Machine-learning estimates, not calculations

According to ML-predicted r2SCAN+rVV10, the Fm-3m NaBr(100)/Fm-3m RbI(110) interface has a work of separation of 0.2 J/m².